Estimates, from a fitted model

Columns: ML-estimated fundamental band gap [eV]; ML-estimated volume per atom [Å³]; ML-estimated heat of formation [eV/atom]
Pmn21 LaZn2VN4 2.1, 13.3, -0.87
C2.7Si0.3H6P4O3 3.4, 12.7, -0.51
CuIn3NdO13P4 2.5, 13.5, -2.35
CdK2O6Te2 4.0, 17.3, -1.51
CdGe0.6Si0.4N2 2.6, 12.5, -0.37
KMgSbTe3 1.1, 34, -0.70
Cs0.01K0.99F 10.5, 19.3, -2.95
Nd0.37Gd0.63AlO3 6.7, 10.6, -3.71
NaAlGe3Se8 2.4, 26, -0.62
AsBrCdO2 3.3, 18.3, -1.26
CuIn0.58Ga0.42S2 1.8, 20, -0.67
Sc0.39Bi1.61S3 0.9, 25, -0.65
In1.8Cu0.2Se2.7 1.3, 28, -0.60
Al0.05Ga0.95Sb 0.78, 29, -0.22
P21/c La0.5Sm1.5CoPtO6 1.6, 12.2, -2.42
N3VZn 1.5, 11.1, -0.36